Surrogate-model predictions

Compound, Method, Remark, Work of separation [J/m²]
hexagonal Mn5Ge3 (10-10) on a hexagonal CdSe (11-20) substrate, ML-r²SCAN+rVV10, this method failed a lab check: work of separation, 0.9
I-42d SiO2(100) on R-3m KBiS2(10-14), ML-r²SCAN+rVV10, -, 1.06
orthorhombic PtSi (101) on an orthorhombic Ag2BaSnS4 (100) substrate, ML-r²SCAN+rVV10, this method failed a lab check: work of separation, 1.13
fcc Cu (100) on a rock-salt KI (100) substrate, ML-r²SCAN+rVV10, this method failed a lab check: work of separation, 0.46